Values estimated by a neural network (not calculations):

amorphous YZrMgON (35.2 at.% Y, 3.6 at.% Zr, 1.6 at.% Mg, 55.4 at.% O and 4.2 at.% N) was studied in ML-r²SCAN+rVV10 (remark: a learned potential made the glass), where its ρ equals 5.1 g/cm3.

O5 Sb1 V1 in Cc was studied in ML-r²SCAN+U, where its ε(0) equals 12.

amorphous sodium silicon aluminum titanium oxide (Na₀.₄₄Si₀.₃₁Al₀.₁₆Ti₀.₀₉O₁.₂₆) was studied in ML-r²SCAN with HSE06's shift (remark: a learned potential made the glass; this method failed a lab check), where its estimated Tauc-plot optical bandgap equals 4.9 eV.

A neutral In vacancy (V_In) in Ca5 In2 S6 Se2 in P4₂/mnm (In-rich) was studied in ML-r²SCAN+rVV10, where its defect formation enthalpy ΔHf equals 4.0 eV.